Estimates, from a fitted model

# ML-estimated shear modulus G [GPa]; ML-estimated volume per atom [Å³]; ML-estimated heat of formation [eV/atom]; ML-estimated melting temperature [K]; ML-estimated bulk modulus [GPa]
Zr0.29Ta0.71B, 205 11.6 -0.89 3400 262
Ba12Ti3FeAs13, 22.0 31 -1.19 1600 40.2
Ti3IrSe, 63 16.3 -0.91 1900 156
H2Ru3O2, 68 9.2 -0.46 1200 207
In2CrSe, 25.4 22 -0.38 1100 59
Zn2GeH2Se5, 17.1 22 -0.48 870 34.2
Rb0.6Cs0.4CoF3, 28.7 15.5 -2.64 1100 59
NdYO3, 72 14.7 -3.84 2500 149
La6S, 18.7 34 -0.63 1300 34.7
Nb0.9Zr0.1Si2, 146 14.7 -0.57 2200 185
SbFTeSe2, 13.4 25 -0.59 690 27.2
Ti3SnSiN, 91 14.4 -1.04 1900 158
Fe0.8Ir0.2, 79 12.7 -0.06 1700 173
Sn2Bi2O7, 78 13.4 -1.66 1600 167
SrCuAs0.61Sb0.39, 39.8 24 -0.80 1400 58
CsScF4, 22.4 17.6 -3.89 1200 40.8